Estimates, from a fitted model

# ML-estimated high-frequency dielectric constant; ML-estimated thermal conductivity λ [W/(cm K)]; ML-estimated enthalpy of formation from the elements [eV atom⁻¹]
CoClO, 4.44 0.062 -1.01
Rb2SnI4 (rubidium tin iodide), 4.71 0.00370 -1.15
CdGaAsS, 7.8 0.065 -0.59
Sr1.7Ba0.3Zn2Tl12O22, 5.9 0.0192 -1.19
Sr3Au2F12 (strontium gold fluoride), 2.26 0.0125 -2.75
Mo3Br8 (molybdenum bromide), 4.62 0.0156 -0.77
monoclinic Ho5Se7 (holmium selenide) (space group C2/m), 7.3 0.0457 -2.09
Na2PtS2 (sodium platinum sulfide), 5.4 0.0192 -0.97
Ga10GeSn3O20, 3.74 0.0260 -2.04
K10CrSb5 (potassium chromium antimonide), 6.8 0.0087 -0.51
RbTe3Fe3Br22, 4.95 0.0065 -0.63
PrTaO4 (praseodymium tantalum oxide), 4.56 0.0254 -3.52
Nd3Rb2Al5NiO14, 3.43 0.0271 -3.19
Ba2SbI, 5.9 0.0139 -1.59
NaSn2O5, 3.38 0.069 -1.94
Tb2MgO4, 3.81 0.0306 -3.61